Machine-learning estimates, not calculations

[ML-predicted HSE06] wurtzite GaN, Cu on the Ga sublattice paired with an interstitial Ni atom at nearest-neighbour distance: binding energy (attraction positive) for Cu_Ga(-2) + Ni_i(0) → Cu_Ga–Ni_i(-2) = 0.74 eV
[ML-estimated HSE06] tetragonal SrTiO3 in I4/mcm, Mo_Ti substitutional defect immediately neighbouring a single Cu atom replacing Sr: complex binding energy for total charge -1 = 0.1 eV
[ML-predicted HSE06] monoclinic ZrO2 in P21/c, single K interstitial immediately neighbouring Co at an interstitial site (remark: shallow levels aren't counted): +2/+1 ionization level above the VBM = 3.81 eV
[surrogate HSE06] bixbyite In2O3, S on O's site next to Sn on In's site: neutral-state association energy = -0.02 eV
[estimated r2SCAN] Y2O3 in Ia-3, vanadium migration by the interstitial mechanism, bixbyite, charge +1: migration barrier = 1.75 eV
[ML-estimated HSE06] bixbyite Sc2O3, Ca_Sc bound to a nearest-neighbour Sc vacancy carrying total charge -4: energy barrier for diffusion (excluding formation) = 2.48 eV
[estimated HSE06] wurtzite BeO, substitutional Ta on the Be site as a nearest neighbour of a single H interstitial (remark: shallow levels aren't counted): transition level below conduction band (-1/-2) = 1.19 eV
[surrogate r2SCAN] MgO, substitutional I on the O sublattice diffusing with a O vacancy carrying total charge -1, rock-salt: rate-limiting migration barrier = 5.1 eV
[ML-predicted HSE06] β-Si3N4, complex of a vacancy left by a missing Si atom and one Te atom in place of a host N atom at nearest-neighbour separation: energy released by the reaction Te_N(+1) + v_Si(-3) → Te_N–v_Si(-2) = 5.06 eV
[ML-predicted HSE06] crystalline InGaZnO4, with Ga and Zn ordered in rows, Li_Zn substitutional defect adjacent to Mg at a site normally held by In (remark: shallow levels aren't counted): transition level above valence band (+1/0) = 0.29 eV
[estimated HSE06] 3C-GaP, Nb on Ga's site next to Te on P's site: pair binding energy (Nb_Ga(+1) + Te_P(+1) → Nb_Ga–Te_P(+2)) = -0.14 eV
[ML-predicted HSE06] silicon, single N interstitial and Mg on the Si sublattice side by side (remark: shallow levels aren't counted): +1/0 thermodynamic level (from VBM) = 0.42 eV
[ML-predicted HSE06] 4H-SiC, Li_i interstitial next to interstitial N: stabilization energy of the pair in Li_i(+1) + N_i(+1) → Li_i–N_i(+2) = 0.34 eV
[ML-predicted HSE06] θ-Al2O3 in C2/m, Cd_Al-Ga_Al complex (remark: shallow levels aren't counted): 0/-1 thermodynamic level (from VBM) = 0.99 eV
[ML-predicted HSE06] HfZrO4 in Pc, single Fe atom replacing Hf as a nearest neighbour of a single Li interstitial, an ordered alloy (remark: shallow levels aren't counted): energy of the +1/0 transition above the valence band top = 0.9 eV
[estimated HSE06] wurtzite ZnO in P63mc, nearest-neighbor pair of an extra, interstitial K atom and substitutional Cu on the Zn sublattice: binding energy (positive if they attract) (Cu_Zn(0) + K_i(+1) → Cu_Zn–K_i(+1)) = 0.21 eV
[ML-estimated HSE06] alpha-quartz SiO2 in P3221, substitutional Cu on the Si site directly beside Cu at an interstitial site (remark: shallow levels aren't counted): transition level above valence band (0/-1) = 2.88 eV
[ML-estimated HSE06] wurtzite AlN, Hf on Al's site next to Sn on Al's site (remark: shallow levels aren't counted): transition level above valence band (0/-1) = 4.88 eV
[surrogate HSE06] β-Ga2O3 in C2/m, Fe on Ga's site next to Ti on Ga's site: binding energy of the neutral pair = 0.29 eV
[estimated HSE06] 2H-MoS2 in P63/mmc, single Cu interstitial immediately neighbouring substitutional K on the Mo site (remark: shallow levels aren't counted): -1/-2 level relative to the VBM = 0.72 eV
[ML-r2SCAN] CoSi2 in Fm-3m, vacancy-assisted F on Co sites (with V_Co), fluorite-type: rate-limiting migration barrier = 3.06 eV
[estimated HSE06] bulk hexagonal BN, Be_B-Ti_B pair (remark: shallow levels aren't counted): E(-1/-2) − E_VBM = 5.39 eV
[ML-estimated HSE06] 2H-WSe2, As on W's site next to Zr on W's site (remark: shallow levels aren't counted): energy of the -1/-2 transition below the conduction band bottom = 0.44 eV
[estimated hybrid DFT (HSE06)] ZnTe, vanadium interstitial defect adjacent to a Na-for-Zn substitution (remark: shallow levels aren't counted): ε(+/0) − Ev = 0.76 eV
[ML-predicted r2SCAN] GeO2 in P42/mnm, Pt interstitial in the 0 charge state, rutile: migration barrier = 0.8 eV
[estimated HSE06] cubic GaAs, complex of the V_As defect and Ni substituting for Ga at nearest-neighbour separation: fixed-charge binding energy (q = +2) = 1.04 eV
[ML-r2SCAN] YF3, Ca interstitial carrying total charge +2, orthorhombic: rate-limiting migration barrier = 1.58 eV
[ML-estimated HSE06] zinc-blende BAs, nearest-neighbour configuration of Be on the B sublattice and Cl at a site normally held by As: pair binding energy at total charge +1 = 1.77 eV
[surrogate HSE06] SiGe, ordered as zinc blende (the real alloy is random), nearest-neighbor pair of a F atom at an interstitial site and an Al_Si substitution (remark: shallow levels aren't counted): location of ε(0/-2) above the valence band edge = 0.78 eV
[ML-estimated HSE06] α-CaF2, nearest-neighbour pair of Br at a site normally held by F and the Mn_i defect (remark: shallow levels aren't counted): ε(+3/+2) above the valence band maximum = 2.73 eV
[ML-HSE06] Cu2O, Ru interstitial in the 0 charge state, cuprite: migration barrier = 1 eV
[estimated r2SCAN] LiTaO3, As_O-V_O pair with charge -1, rhombohedral: kinetic barrier to long-range diffusion = 3.53 eV